Estimated by a model fitted to DFT

Within ML-estimated r²SCAN, Ga-vacancy-assisted migration of Ga-site Re in GaP (-1 charge state) is found to have a migration barrier of 2.44 eV. Zn_i diffusion in β-N4Si3 in #176 (neutral) was studied in surrogate HSE, where its migration barrier equals 0.16 eV. O-vacancy-assisted migration of O-site Cl in hexagonal La2O3 in #164 (+1 charge state) was studied in estimated r²SCAN, where its migration barrier equals 1.78 eV. He_i diffusion in β-Ga2O3 in #12 (neutral) was studied in ML-estimated HSE, where its migration barrier equals 0.56 eV. Within ML-predicted r²SCAN, Pt_i diffusion in OZn (+2 charge state) is found to have a migration barrier of 1.16 eV. Within ML-estimated r²SCAN, W_i diffusion in rutile O2Sn in #136 (+5 charge state) is found to have a migration barrier of 1.44 eV. Within estimated r²SCAN, In_i diffusion in tetragonal O2Zr in #137 (+3 charge state) is found to have a migration barrier of 2.18 eV. N migration by the interstitial mechanism in SiC in F-43m (3C, charge +3) was studied in surrogate r²SCAN, where its migration barrier equals 2.82 eV. Sn_i diffusion in orthorhombic N2OSi2 in #36 (neutral) was studied in ML-predicted HSE, where its migration barrier equals 0.82 eV. Within ML-HSE, Re migration by the vacancy mechanism in CaF2 in Fm-3m (fluorite-type, on Ca's site, paired with a vacancy of Ca, charge -2) is found to have a migration barrier of 2.38 eV. Within estimated HSE, Cr_i diffusion in bixbyite In2O3 in #206 (+1 charge state) is found to have a migration barrier of 0.82 eV. W_i diffusion in monoclinic HfO2 in #14 (+3 charge state) was studied in estimated r²SCAN, where its migration barrier equals 2.86 eV. Fe_i diffusion in rhombohedral LiO3Ta in #161 (+3 charge state) was studied in ML-estimated HSE, where its migration barrier equals 1.96 eV. Within ML-r²SCAN, Nb migration by the vacancy mechanism in Rh in Fm-3m (fcc, on Rh's site, paired with a vacancy of Rh) is found to have a migration barrier of 1.82 eV. Cu migration by the vacancy mechanism in ZnS in F-43m (zinc-blende, on Zn's site, paired with a vacancy of Zn, charge -2) was studied in ML-estimated r²SCAN, where its migration barrier equals 1.29 eV. Within estimated r²SCAN, Al-vacancy-assisted migration of Al-site K in θ-Al2O3 in #12 (-5 charge state) is found to have a migration barrier of 2.88 eV. Within estimated HSE, Pt_i diffusion in orthorhombic F3Y in #62 (+4 charge state) is found to have a migration barrier of 2.34 eV. Within estimated HSE, Ni migration by the vacancy mechanism in GaSb in F-43m (zinc-blende, on Ga's site, paired with a vacancy of Ga, charge -2) is found to have a migration barrier of 1.7 eV. Within ML-r²SCAN, C_i diffusion in Ge (-1 charge state) is found to have a migration barrier of 0.48 eV. Au migration by the interstitial mechanism in Si in Fd-3m (diamond-cubic, charge -1) was studied in estimated HSE, where its migration barrier equals 0.67 eV. Within ML-HSE, C_i diffusion in CdTe (-2 charge state) is found to have a migration barrier of 1.03 eV. Within ML-estimated r²SCAN, Na_i diffusion in bixbyite O3Y2 in #206 (+1 charge state) is found to have a migration barrier of 1.42 eV. Sr_i diffusion in InP (+2 charge state) was studied in ML-estimated r²SCAN, where its migration barrier equals 1.33 eV. Within estimated r²SCAN, F_i diffusion in AsGa (+1 charge state) is found to have a migration barrier of 1.34 eV.